Surrogate-model predictions

| crystal | theory | remark | work of separation [J/m2] |
|---|---|---|---|
| I4mm BaSrTi2O6(110) [perovskite (100)] on Fm-3m Ba2MgWO6(100) | ML-estimated r2SCAN+rVV10 | - | 2.94 |
| cubic ThN (100)/hexagonal Zr (10-10) | ML-estimated r2SCAN+rVV10 | - | 2.59 |
| P42/mnm TaO2(110) on I41/a ZrGeO4(001) | ML-estimated r2SCAN+rVV10 | this method failed a lab check: work of separation | 1.23 |
| CaFe2O4-type SrY2O4 (100)/rhombohedral KYS2 (0001) | ML-estimated r2SCAN+rVV10 | - | 0.92 |
| rhombohedral Zr3O (10-11)/C49 ZrSi2 (021) | ML-estimated r2SCAN+rVV10 | - | 3.3 |
| Hf (0001) deposited on Al-terminated Ti2AlN (0001) (211 MAX type) | ML-estimated r2SCAN+rVV10 | this method has passed no lab check, and failed one on pairs that react | 3.61 |
| β-In2S3 (001)/spinel MgSc2S4 (100) | ML-estimated r2SCAN+rVV10 | - | 0.62 |
| fcc Pt (110)/tetragonal NbPd3 (112) | ML-estimated r2SCAN+rVV10 | - | 4.37 |
| Fm-3m Rh2P(111) on P42/mnm MgSb2O6(001) | ML-estimated r2SCAN+rVV10 | this method failed a lab check: work of separation | 2.1 |
| hcp Er (0001)/rhombohedral RbLaO2 (0001) | ML-estimated r2SCAN+rVV10 | this method failed a lab check: work of separation | 0.26 |
| hexagonal Sc5Si3 (0001)/cubic FeCo (110) | ML-estimated r2SCAN+rVV10 | - | 3.53 |
| B2 TiTc (110)/cubic NaCl (100) | ML-estimated r2SCAN+rVV10 | this method failed a lab check: work of separation | 0.31 |
| monoclinic ZrS3 (001)/rhombohedral B (11-20) | ML-estimated r2SCAN+rVV10 | - | 1.86 |
| tetragonal W5Si3 (100)/cubic BaTe (100) | ML-estimated r2SCAN+rVV10 | this method failed a lab check: work of separation | 1.14 |
| V (110) deposited on TiC (110) (rock salt type) | ML-estimated r2SCAN+rVV10 | this method has passed no lab check, and failed one on pairs that react | 5.69 |
| cubic Cu3TaS4 (100)/tetragonal HfO2 (001) | ML-estimated r2SCAN+rVV10 | - | 0.66 |
| Mo (110) deposited on YTaO4 (010) (M′-fergusonite type) | ML-estimated r2SCAN+rVV10 | this method failed a lab check: a work of adhesion's change between two substrates | 1.44 |
| 6H SiC (0001)B/rhombohedral NiCl2 (0001) | ML-estimated r2SCAN+rVV10 | - | 0.47 |
| orthorhombic TiSi (110)/orthorhombic YGe (001) | ML-estimated r2SCAN+rVV10 | - | 1.86 |
| bcc Na (100)/cubic MgAu (110) | ML-estimated r2SCAN+rVV10 | - | 0.95 |
| wurtz-stannite Cu2CdSiSe4 (010)/hexagonal SrAgP (0001) | ML-estimated r2SCAN+rVV10 | - | 0.73 |
| hexagonal SrPd5 (10-10)/trigonal ZrTe2 (0001) | ML-estimated r2SCAN+rVV10 | - | 1.42 |
| rhombohedral PdCoO2 (01-12)/cubic LaCd (111) | ML-estimated r2SCAN+rVV10 | - | 2.84 |
| Pm-3m CuAu3(100) on I4/m Zr5Te4(110) | ML-estimated r2SCAN+rVV10 | - | 1.57 |